Values estimated by a neural network (not calculations):

compound  space group  method  remark  result
(Al₂O₃)₀.₅₃₈(ZrO₂)₀.₃₆₉(TiO₂)₀.₀₉₂ glass  -  ML-r2SCAN+rVV10  a learned potential made the glass  E 149 GPa
3C-SiC(110) covered by YAu  -  ML-r2SCAN meta-GGA  -  interfacial energy 1.80 J/m2
CaZr₃Ge  Pm3̄m  ML-DFT (PBEsol)  -  estimated VBM–CBM gap 0.00 eV
ZnGaGeN₃  P2₁  ML-r2SCAN meta-GGA  -  estimated VBM–CBM gap 2.25 eV
(HfO₂)₀.₆₃(TiO₂)₀.₃₁(ZrO₂)₀.₀₆ glass  -  ML-r2SCAN with HSE06's shift  a learned potential made the glass; this method failed a lab check  estimated optical band gap (Tauc) 4.30 eV
CuCl₂  C2/m  ML-r2SCAN+rVV10  without LO-TO splitting  ω_max(Γ) 317 cm-1
YSb(100) [Fm3̄m] with a ScS(100) [Fm3̄m] overlayer  -  ML-r2SCAN+rVV10  this method failed a lab check  work of separation (WoS) 0.82 J/m2
(TiO₂)₀.₅₇₃(HfO₂)₀.₃₀₃(Nb₂O₅)₀.₁₂₄ glass  -  ML-r2SCAN+rVV10  a learned potential made the glass  E 117 GPa
amorphous La74Hf22Si4 oxide  -  ML-r2SCAN meta-GGA  a learned potential made the glass  DC dielectric constant 24.2
glassy Fe₆₀Ta₁₇Nb₁₅Si₈  -  ML-r2SCAN meta-GGA  a learned potential made the glass  mass density (ρ) 9.73 g cm⁻³
SrV₂Rh(101) surface  C222₁  ML-r2SCAN meta-GGA  -  surface energy σ 1.15 J/m2
Ibam Na3AgO2(110) on Ibam Ba2ZnBi2(011)  -  ML-r2SCAN+rVV10  this method failed a lab check  work of separation (WoS) 1.05 J/m2